Estimates, from a fitted model

# ML-estimated energy gap [eV]; ML-estimated Debye temperature [kelvins]
KCs2IBr6 is 2.10 111
BaGa2O4 is 4.99 356
Sn0.9Ge0.1Se is 0.84 190
Sn2SbSe0.24S1.76I3 is 1.58 146
K0.8Rb0.2Nd2NbO6 is 4.24 378
Bi0.46Sb1.54Se2.56S0.44 is 0.97 181
KBiTe2 is 0.58 166
Sc1.4Al0.6Ti2S2O5 is 1.81 528
WO(P2O7) is 3.57 404
Nb1.84V0.16Sn2O7 (Fd-3m) is 2.35 363
Sn2SbS1.25Se0.75I3 is 1.56 145
CuInBaS4 is 1.73 240
Eu0.05Au1.95O3 is 1.66 257
BaTlBr3 is 3.68 127
In0.97Ga0.03P is 1.41 306
PdIn5Te8 is 0.76 163
AlP3N3I3Cl6 is 3.29 152
Nd2MnS6Ni is 0.75 299
BaI4F10 is 3.34 156
InSi12 is 0.84 490
Nd1.98Sm0.02TeO2 is 2.53 277
YbPr0.99Ho0.01Se3 is 1.35 218
Pb0.5Hf1.5SnSbO6.5 is 3.30 362
Lu0.6Nd0.4VO4 (I41/amd) is 3.60 397